Estimated by a model fitted to DFT

orthorhombic SrGd₂O₄(100)/orthorhombic Sr₂PdO₃(001) interface by estimated r2SCAN+rVV10 -> work per unit area to separate the interface into two free surfaces 1.1 J m⁻²
orthorhombic W₂C(010)/hexagonal CdBr₂(0001) interface by estimated r2SCAN+rVV10 (remark: this method failed a lab check: work of separation) -> work per unit area to separate the interface into two free surfaces 1.06 J m⁻²
hexagonal ThNi₂(101̄0)/cubic LiTl(100) interface by estimated r2SCAN+rVV10 -> work per unit area to separate the interface into two free surfaces 2.22 J m⁻²
orthorhombic Ru₂Si(100)/cubic Pb(100) interface by estimated r2SCAN+rVV10 -> work per unit area to separate the interface into two free surfaces 2.56 J m⁻²
I4/mcm W5Si3(110) on Pnnm FeP2(010) by estimated r2SCAN+rVV10 (remark: this method failed a lab check: work of separation) -> work per unit area to separate the interface into two free surfaces 3.23 J m⁻²
orthorhombic HfSi(210)/monoclinic YTaO₄(001) interface by estimated r2SCAN+rVV10 (remark: this method failed a lab check: work of separation) -> work per unit area to separate the interface into two free surfaces 1.67 J m⁻²
cubic K₂PdCl₆(110)/cubic Si(111) interface by estimated r2SCAN+rVV10 -> work per unit area to separate the interface into two free surfaces 1.95 J m⁻²
trigonal HfTe₂(0001)/cubic YPt₂(111) interface by estimated r2SCAN+rVV10 -> work per unit area to separate the interface into two free surfaces 1.27 J m⁻²
cubic Co₂FeAl(110)/monoclinic MoTe₂(001) interface by estimated r2SCAN+rVV10 -> work per unit area to separate the interface into two free surfaces 1.28 J m⁻²
R-3m RbSmO2(10-14) on Pm-3m KMgF3(110) by estimated r2SCAN+rVV10 -> work per unit area to separate the interface into two free surfaces 0.61 J m⁻²
Pbcn W2C(010) on P63/mmc NiAs(10-10) by estimated r2SCAN+rVV10 -> work per unit area to separate the interface into two free surfaces 2.91 J m⁻²
TiN(001)/ZnTiO₃(0001) (ilmenite structure) by estimated r2SCAN+rVV10 (remark: this method failed a lab check: a work of adhesion's change between two substrates) -> reversible work per unit area to separate the interface into two free surfaces 1.01 J m⁻²
I4/mmm In(101) on P63/mmc Co(10-11) by estimated r2SCAN+rVV10 -> work per unit area to separate the interface into two free surfaces 2.46 J m⁻²
Fm-3m Au(100) on Fm-3m SrCl2(110) by estimated r2SCAN+rVV10 (remark: this method failed a lab check: work of separation) -> work per unit area to separate the interface into two free surfaces 0.53 J m⁻²
cubic ScSb(100)/cubic ScPt₃(111) interface by estimated r2SCAN+rVV10 -> work per unit area to separate the interface into two free surfaces 2.39 J m⁻²
rhombohedral Bi(0001)/tetragonal CrO₂(101) interface by estimated r2SCAN+rVV10 -> work per unit area to separate the interface into two free surfaces 0.79 J m⁻²
monoclinic TaSb₂(001)/cubic CsBr(110) interface by estimated r2SCAN+rVV10 (remark: this method failed a lab check: work of separation) -> work per unit area to separate the interface into two free surfaces 0.28 J m⁻²
Pm-3n W(110) on Fm-3m KF(100) by estimated r2SCAN+rVV10 (remark: this method failed a lab check: work of separation) -> work per unit area to separate the interface into two free surfaces 0.66 J m⁻²
cubic Ta(100)/tetragonal SnO₂(110) interface by estimated r2SCAN+rVV10 (remark: this method failed a lab check: work of separation) -> work per unit area to separate the interface into two free surfaces 3.73 J m⁻²
monoclinic TiO(201̄)/cubic CsBr(110) interface by estimated r2SCAN+rVV10 (remark: this method failed a lab check: work of separation) -> work per unit area to separate the interface into two free surfaces 0.71 J m⁻²
R-3m BaSiF6(11-20) on I-42d CuAlS2(101) by estimated r2SCAN+rVV10 -> work per unit area to separate the interface into two free surfaces 0.42 J m⁻²
cubic HfIr₃(111)/hexagonal Pd₂Ge(112̄1) interface by estimated r2SCAN+rVV10 -> work per unit area to separate the interface into two free surfaces 3.91 J m⁻²
orthorhombic Sb₂Se₃(100)/cubic NaBr(110) interface by estimated r2SCAN+rVV10 -> work per unit area to separate the interface into two free surfaces 0.24 J m⁻²
cubic YPt₃(111)/orthorhombic PtF₄(110) interface by estimated r2SCAN+rVV10 (remark: this method failed a lab check: work of separation) -> work per unit area to separate the interface into two free surfaces 2.92 J m⁻²
cubic HfMo₂(100)/tetragonal SrZnF₄(001) interface by estimated r2SCAN+rVV10 (remark: this method failed a lab check: work of separation) -> work per unit area to separate the interface into two free surfaces 2.02 J m⁻²
Cu3Au(111) on YB-ended YB2(11−21) (aluminium diboride structure) by estimated r2SCAN+rVV10 (remark: this method has passed no lab check, and failed one on pairs that react) -> reversible work per unit area to separate the interface into two free surfaces 2.79 J m⁻²
orthorhombic RuB₂(100)/tetragonal Sr₃Ti₂O₇(001) interface by estimated r2SCAN+rVV10 (remark: this method failed a lab check: work of separation) -> work per unit area to separate the interface into two free surfaces 1.02 J m⁻²
cubic KI(100)/HfO₂(100) (Pca2₁) interface by estimated r2SCAN+rVV10 -> work per unit area to separate the interface into two free surfaces 0.52 J m⁻²
tetragonal CuAu(110)/orthorhombic BaCu₄S₃(011) interface by estimated r2SCAN+rVV10 (remark: this method failed a lab check: work of separation) -> work per unit area to separate the interface into two free surfaces 1.39 J m⁻²
cubic Ni₃Si(100)/hexagonal MoC(101̄0) interface by estimated r2SCAN+rVV10 -> work per unit area to separate the interface into two free surfaces 5.56 J m⁻²
tetragonal ZnCN₂(110)/orthorhombic FeAs₂(001) interface by estimated r2SCAN+rVV10 -> work per unit area to separate the interface into two free surfaces 1.04 J m⁻²
cubic LaN(100)/cubic ZrO₂(110) interface by estimated r2SCAN+rVV10 -> work per unit area to separate the interface into two free surfaces 1.27 J m⁻²